# Values estimated by a neural network for real and hypothetical materials (not simulated directly)

| Formula | Symmetry | Functional | Result |
|---|---|---|---|
| orthorhombic SrY2S4 | #62 | ML-r2SCAN | ε_∞ (r2SCAN) 5.43 |
| trigonal ordered Ba0.2Sr0.8O | #164 | ML-r2SCAN | ε_∞ (r2SCAN) 3.57 |
| monoclinic Rb2MgO2 | #14 | ML-HSE06 | ion-clamped dielectric constant 2.81 |
| rhombohedral Re2O7 (rhenium heptoxide) | #148 | ML-r2SCAN | ion-clamped dielectric constant 3.19 |
| triclinic LaMoW2O8 | #2 | ML-r2SCAN | ion-clamped dielectric constant 6.17 |
| triclinic BaAlSi5O2N7 | #1 | ML-HSE06 | ion-clamped dielectric constant 3.65 |
| orthorhombic praseodymium gallate | - | ML-HSE06 | ion-clamped dielectric constant 4.24 |
| monoclinic BaHfMnGeS7 | #7 | ML-HSE06 | ion-clamped dielectric constant 7.02 |
| orthorhombic In5Se5Cl | #31 | ML-r2SCAN | ε_∞ (r2SCAN) 8.6 |
| orthorhombic Ba3Sr3Ca8O14 | #71 | ML-r2SCAN | ion-clamped dielectric constant 3.65 |
| hexagonal Sr3Ta6Ge4O26 | #189 | ML-HSE06 | ion-clamped dielectric constant 3.74 |
| CuMgCdInS4 | I-4 | ML-r2SCAN | ε_∞ (r2SCAN) 6.00 |
| triclinic VCu2SnPb3IO13 | #2 | ML-r2SCAN | ion-clamped dielectric constant 5.96 |
| orthorhombic Sb4S5Cl2 | #62 | ML-r2SCAN | ε_∞ (r2SCAN) 8.1 |
| rhombohedral GeCr2TiO6 | #146 | ML-r2SCAN+U and HSE06 | ion-clamped dielectric constant 5.87 |
| hexagonal FeNb2F12 | #173 | ML-HSE06 | ion-clamped dielectric constant 2.26 |
| MgZn4O5 | I4/m | ML-r2SCANh | ion-clamped dielectric constant 4.07 |
| KScGe2O6 | R-3 | ML-PBE0 | ion-clamped dielectric constant 2.86 |
| monoclinic Sc2PaCuTe4Se2 | #15 | ML-r2SCAN | ion-clamped dielectric constant 11.4 |
| hexagonal RbCuSe | #194 | ML-r2SCAN | ε_∞ (r2SCAN) 6.47 |
| tetragonal Ca2SnS4 | #121 | ML-r2SCAN | ion-clamped dielectric constant 4.28 |
| triclinic BaRaSrZnCu2O6 | #2 | ML-HSE06 | ion-clamped dielectric constant 4.33 |
| triclinic C10H24SnCl2N4S2 | #2 | ML-r2SCAN and r2SCAN+rVV10 | ion-clamped dielectric constant 2.89 |
| hexagonal MgSe (magnesium selenide) | #186 | ML-HSE06 | ion-clamped dielectric constant 4.22 |